Estimates, from a fitted model

Columns: ML-estimated static dielectric constant ε(0); ML-estimated Hill shear modulus [gigapascals]
Ba2TbNbCe0.0171Sm0.0009O6.04, 41 76
Ca2MgGe2O7, 13 24.2
Sr8Eu3Mn3I12O11, 11 18.2
Sr3Nb2NiO9 (P-3m1, no. 164), 31 78
CsZrSN, 17 25.6
Ge2Br2O, 12 9.0
SiN0.08O1.92, 4.6 45.7
ZrCu4N4, 15 57
MnYPO6 (C2/c, no. 15), 12 67
PbZr0.63Ti0.37O3 (P4mm, no. 99), 230 43.1
Bi2Se2.78S0.22, 90 19.3
RbBMoSO8, 6.8 17.0
PbZr0.83Ti0.17O3, 110 47.4
Ba4MgBe2SiAs6, 16 29.3
Ba2MnSeO6 (Fm-3m, no. 225), 15 54
TaZn2FeSiO8, 15 54
Ca3Sr2Ta4O15, 35 72
SnGeSCl6, 6.5 5.8
Pr0.47Ca0.53MnO3, 24 87
Ca9Mn2Ni3GeO16, 13 59